Surrogate-model predictions

formula & method & remark & work of separation [J/m²] \\
\hline
MAX-phase Ti$_{2}$GaN(0001) on top of rhombohedral KErTe$_{2}$(10$\bar{1}$4) & estimated r²SCAN+rVV10 & this method failed a lab check: work of separation & 1.64 \\
tetragonal dihafnium silicide (211) on top of orthorhombic copper germanide (001) & estimated r²SCAN+rVV10 & - & 3.26 \\
hexagonal hafnium diboride (0001) on top of cubic zirconia(111) & estimated r²SCAN+rVV10 & this method failed a lab check: work of separation & 2.37 \\
cubic potassium chloride (100) on top of cubic TbNiSb(100) & estimated r²SCAN+rVV10 & - & 0.73 \\
hexagonal CaAgP(10$\bar{1}$0) on top of tetragonal Ba$_{3}$In$_{2}$O$_{6}$(001) & estimated r²SCAN+rVV10 & - & 1.16 \\
tetragonal ditantalum boride (101) on top of orthorhombic iron diselenide (010) & estimated r²SCAN+rVV10 & this method failed a lab check: work of separation & 3 \\
R-3 MgPSe3(0001) on P63/mmc K3P(10-10) & estimated r²SCAN+rVV10 & - & 0.39 \\
Pm-3m ScAl3(100) on Cmce Ga(111) & estimated r²SCAN+rVV10 & - & 2.01 \\
L12 trinickel silicide (111) on top of trigonal lanthanum oxysulfide (0001) & estimated r²SCAN+rVV10 & this method failed a lab check: work of separation & 1.44 \\
body-centered cubic silver phosphate (110) on top of orthorhombic lanthanum yttrium oxide (001) & estimated r²SCAN+rVV10 & - & 1.37 \\
orthorhombic trinickel boride (001) on top of monoclinic HgCdO$_{2}$(100) & estimated r²SCAN+rVV10 & this method failed a lab check: work of separation & 1.94 \\
cubic Ba$_{3}$SnO(100) on top of tetragonal niobium arsenide (001) & estimated r²SCAN+rVV10 & - & 2.11 \\
trigonal nickel ditelluride (0001) on top of hexagonal gallium nitride (0001)A & estimated r²SCAN+rVV10 & this method failed a lab check: work of separation & 1.05 \\
cubic niobium-tin(110) on top of β-DyH$_{2}$(110) & estimated r²SCAN+rVV10 & - & 2.39 \\
orthorhombic copper germanium telluride (121) on top of orthorhombic platinum monogermanide (011) & estimated r²SCAN+rVV10 & - & 0.96 \\
hexagonal technetium(0001) on top of 3C-Ag(100) & estimated r²SCAN+rVV10 & - & 2.95 \\